Within ML-DFT (r2SCAN), ScPd₅ [P6/mmm] is found to have a predicted band-gap energy of 0.00 eV.

KLiAs₂S₄ [P1] was studied in ML-DFT (r2SCAN), where its mh equals 1.84 m_0.

Within ML-r2SCAN+rVV10 with HSE06 band edges, a S-on-As substitution (S_As) in B₉Cl₅As₃ [P2₁/c] (remark: further charges may be stable) is found to have a charge-state transition level (+/0) referenced to the VBM of 1.52 eV.

Within ML-r2SCAN+U, MgMn2Ga2O8 [Imm2] is found to have a shear elastic modulus of 73 GPa.

Within ML-HSE06, on the structure from r2SCAN+U, PtTa₂O₅ [Cmcm] is found to have a high-frequency relative permittivity of 5.81.

NaNbO3/Ba0.5Sr0.5Hf0.25Ti0.75O3 on SrTiO3(001) was studied in an ML model of a dielectric-dependent hybrid + spin-orbit coupling (remark: this method failed a lab check), where its electron barrier from NaNbO₃ into Ba₀.₅Sr₀.₅Hf₀.₂₅Ti₀.₇₅O₃ equals 0.31 eV.

Within ML-DFT (r2SCAN), the Cr impurity in Cu at T = 850 K is found to have a free energy of grain boundary segregation of -0.30 eV.

the Sb₂Te₃(0001)/CuGaSe₂(101) interface was studied in ML-r2SCAN+rVV10 with HSE06 band edges, where its hole barrier from Sb₂Te₃ into CuGaSe₂ equals 0.37 eV.

A F-on-Se substitution (F_Se) in YScO₂Se [P2₁/m] was studied in ML-r2SCAN with HSE06 band edges (remark: further charges may be stable), where its charge-state transition level (+/0) referenced to the VBM equals 2.74 eV.

Within ML-r2SCAN with HSE06 band edges, F on O's site in ZnSiO3 [C2/c] (remark: further charges may be stable) is found to have a charge-state transition level (+/0) referenced to the VBM of 4.90 eV.

Within ML-r2SCAN+rVV10, the BiOI(001)/Ta₃N₅(110) interface (remark: this method failed a lab check) is found to have an interface separation energy of 0.34 J/m².

amorphous 59.8ZnO-22Al₂O₃-18.3TeO₂ (mol%) was studied in ML-r2SCAN+rVV10 (remark: a learned potential made the glass), where its density equals 4.68 g cm⁻³.

Within ML-DFT (r2SCAN), LaAgOS [P4/nmm] (remark: without LO-TO splitting) is found to have a highest phonon wavenumber at q = 0 (without LO–TO splitting) of 464 cm^-1.

Within ML-DFT (r2SCAN), B-type Tb₂Si₂O₇ is found to have a high-frequency relative permittivity of 3.34.

Cr₄₃Zr₂₉Nb₁₇W₁₁ metallic glass was studied in ML-DFT (r2SCAN) (remark: a learned potential made the glass), where its formation energy equals 0.32 eV/atom.

Within ML-r2SCAN+rVV10, Co(0001) on MgCO3(10−14) (calcite structure) (remark: this method failed a lab check) is found to have a work of interfacial separation per unit area of 0.58 J/m².